A fitted model's guesses

ML-r2SCAN+U run on Ni₂O₄Si [Fddd, orthorhombic], Ni and Si on each other's sites, charge: 0 finished: site-exchange energy for two neighboring atoms = 3.5 eV
ML-r²SCAN run on GeO₁₂Si₂Sr₆ [I4/mmm, tetragonal], Sr and Si on each other's sites, charge: 0 finished: site-exchange energy for two neighboring atoms = 6.3 eV
ML-r²SCAN run on BaZn2GeSi [I4mm], Ge and Si on each other's sites, charge: 0 finished: site-exchange energy for two neighboring atoms = 0.0 eV
ML-r²SCAN run on C₂H₂O₄Pb [P2₁2₁2₁, orthorhombic], Pb and H on each other's sites, charge: 0 finished: site-exchange energy for two neighboring atoms = 2.1 eV